# Learned estimates of DFT results (not calculations)

Mo2RuPt4Rh5 in P41
functional: ML-r2SCAN
opaque-surface solar absorptance α_sol: 24.2 %

Ni4Fe3Dy in Pmmm, #47
functional: ML-r2SCAN
opaque-surface solar absorptance α_sol: 37.1 %

PtGa2VAl2Zr4 in Pmm2, #25
functional: ML-r2SCAN
opaque-surface solar absorptance α_sol: 45.2 %

TbTe3 in Cmcm, #63
functional: ML-r2SCAN+rVV10
opaque-surface solar absorptance α_sol: 39.4 %